Throughout this document, values are a machine-learned model's estimates of what the named functional would produce, not calculations or measurements. Some random noise has been added.

For a dopant-vacancy complex of composition Bi3V in germanium with the Cl_i defect attached, the attachment energy (one extra neutral interstitial joining a neutral cluster, positive if bound) expected from ML-predicted HSE06 is 2.10 eV.
Using ML-predicted r2SCAN, we find that the bulk-to-interface transfer energy (dopant energy at the best interface site minus that in the semiconductor) for S occupying one Ge site at the buried interface of WSi2-covered Ge(110) (remark: an idealized interface) is -2.8 eV.
Note that the ML-predicted HSE06 pairing energy (isolated neutral defects minus neutral pair, positive if bound) for a defect pair in germanium with substitutional Al next to interstitial Ag is 0.8 eV.
If ML-predicted r2SCAN+rVV10 is used for the Rh(111)/Hf-ended orthorhombic perovskite-type SrHfO3(101) interface after the addition of a sheet density of 8.3e14 H atoms per cm² (remark: this method failed a lab check: a work of adhesion's change between two substrates), the resulting impurity-modified work of separation is 1.26 J/m².
For interstitial Na and C on the O sublattice in adjacent positions in the monoclinic ZrO2 lattice, we find the ML-predicted HSE06 neutral-state binding energy to be 3.3 eV.
Density functional theory with ML-predicted r2SCAN puts the bulk-to-interface segregation energy for interstitial vanadium at the interface of Si(001) with an overlayer of NiGa (CsCl type) (remark: an idealized interface) at -1.51 eV.
Note on a single Fe interstitial as a nearest neighbour of Sb at a site normally held by As in GaAs (F-43m): defect binding energy (pair and separate parts all uncharged, positive means bound) with ML-predicted HSE06 is 0.3 eV.
For the Rh(111)/zabuyelite-type Li2CO3(001) interface with Cl impurities at 9.7e14 cm⁻² (remark: not checked against measurements), the impurity-modified work of separation expected from ML-predicted r2SCAN is 0.10 J/m2.
Turning to interstitial Ti bound to the vacancy-centred Ga2V cluster in Ge (Fd-3m), the ML-predicted HSE06 attachment energy (one extra neutral interstitial joining a neutral cluster, positive if bound) amounts to 2.2 eV.
Turning to a defect pair in ZrSiO4 with the vanadium interstitial next to substitutional H on the O site, the ML-predicted HSE06 complex binding energy (sum of the two neutral formation energies minus that of the neutral pair) amounts to about 2.1 eV.
